Predictions of a model fitted to DFT

ML-r2SCAN+U run on monoclinic Ba₂YbSbO₆ (space group Pm, No. 6) finished: predicted band gap with spin-orbit coupling = 1.41 eV
ML-DFT (r2SCAN) run on MoCrRu2 (space group Pmm2) finished: predicted band gap with spin-orbit coupling = 0.00 eV
ML-DFT (r2SCAN) run on trigonal Mn₄Cu₂Mo₃PtW₂ (space group P3m1, No. 156) finished: predicted band gap with spin-orbit coupling = 0.00 eV
ML-DFT (r2SCAN) run on orthorhombic ScMgAgGe (space group Pmmm, No. 47) finished: predicted band gap with spin-orbit coupling = 0.00 eV
ML-r2SCAN+rVV10 run on KSc28As24Te8 (space group P-3m1) finished: predicted band gap with spin-orbit coupling = 0.00 eV
ML-DFT (r2SCAN) run on orthorhombic BiRh₂ (space group Cmcm, No. 63) finished: predicted band gap with spin-orbit coupling = 0.00 eV
ML-DFT (r2SCAN) run on La5RuK2 (space group Pbam) finished: predicted band gap with spin-orbit coupling = 0.00 eV
ML-DFT (r2SCAN) run on Ta2V3Fe4W (space group P-43n) finished: predicted band gap with spin-orbit coupling = 0.00 eV
ML-hybrid DFT (HSE06) run on monoclinic Ca₃Ga₃Te₃As₂₃ (space group P2₁/m, No. 11) finished: predicted band gap with spin-orbit coupling = 0.86 eV
ML-r2SCAN+rVV10 run on monoclinic Y₃Th₃InSn₂As₇ (space group C2/m, No. 12) finished: predicted band gap with spin-orbit coupling = 0.00 eV
ML-DFT (r2SCAN) run on SrP2Ru3Pt5 (space group C2/m) finished: predicted band gap with spin-orbit coupling = 0.00 eV
ML-hybrid DFT (HSE06) run on orthorhombic PbYCuS₃ (space group Pnma, No. 62) finished: predicted band gap with spin-orbit coupling = 2.15 eV
ML-r2SCAN+U+rVV10 run on monoclinic HgMn₅Br₁₂ (space group C2/m, No. 12) finished: predicted band gap with spin-orbit coupling = 2.31 eV
ML-hybrid DFT (HSE06) run on monoclinic Cu₂HgGeS₄ (space group Pc, No. 7) finished: predicted band gap with spin-orbit coupling = 1.28 eV
ML-DFT (r2SCAN) run on orthorhombic YBO₃ (space group Pnma, No. 62) finished: predicted band gap with spin-orbit coupling = 5.61 eV
ML-hybrid DFT (HSE06) run on Ba3Mg2Be4As2P4 (space group P21) finished: predicted band gap with spin-orbit coupling = 1.34 eV